# Approximate values from a learned model

When MgAl$_2$O$_4$(111) on K$_2$O(111), coincidence cell 2 is calculated with ML-r2SCAN+rVV10 with HSE06 band edges, the barrier height for holes going from the film to the substrate is -1.18 eV.
When the Al(100)/RuGe(100) contact is calculated with ML-r2SCAN+rVV10 with HSE06 band edges (remark: this method failed a lab check), the Schottky barrier height for electrons is 0.30 eV.
When Re(0001) on Li2SiO3(100) (lithium metasilicate structure) is calculated with ML-r2SCAN+rVV10 (remark: this method failed a lab check), the interfacial cleavage energy is 0.60 J/m^2.
We ran ML-r2SCAN on Co–Fe–Ta–Cu glass (70 at.% Co, 14 at.% Fe, 11 at.% Ta and 5 at.% Cu) (remark: a learned potential made the glass) and found that its energy of formation is 0.08 eV/atom.
We ran ML-r2SCAN+rVV10 on tetragonal AuBiSeTe (space group P4/mmm, No. 123) (remark: without LO-TO splitting) and found that its top zone-centre optical mode is 141 1/cm.
When Ga–Bi–Si–S glass (22 at.% Ga, 19 at.% Bi, 21 at.% Si and 38 at.% S) is calculated with ML-r2SCAN+D3 (remark: a learned potential made the glass), the predicted band gap excluding tail states is 1.62 eV.
We ran ML-r2SCAN+rVV10 with HSE06 band edges on the Zr$_5$Te$_4$(100)/ZnAl$_2$O$_4$(111) contact, coincidence cell 2 (remark: this method failed a lab check) and found that its Schottky barrier height for electrons is 1.97 eV.
We ran ML-r2SCAN+rVV10 on monoclinic FLiO$_2$Sn (space group P2$_1$/m, No. 11) and found that its B$_0$ is 86 GPa.
When Al-Zn-Zr-O-N glass (cation ratio Al:Zn:Zr = 41:31:28, N/(N+O) = 0.5) is calculated with ML-r2SCAN+rVV10 (remark: a learned potential made the glass), the energy of formation is -2.00 eV/atom.
We ran ML-r2SCAN on tetragonal Ba$_3$In$_4$MgSr$_2$ (space group P$\bar{4}$m2, No. 115) and found that its unscreened plasma frequency is 2.61 eV.
When tetragonal AuGa$_4$La$_2$Pt$_3$ (space group P$\bar{4}$m2, No. 115) is calculated with ML-r2SCAN, the E$_{form}$ is -0.99 eV/atom.
When BaSn$_x$Ti$_{1-x}$O$_3$ (x = 0.25)/Na$_x$Ag$_{1-x}$TaO$_3$ (x = 0.5), coherently strained to (001)-oriented KTaO$_3$ is calculated with an ML model of a dielectric-dependent hybrid + spin-orbit coupling (remark: this method failed a lab check), the barrier height for electrons going from the first layer to the second layer is 0.41 eV.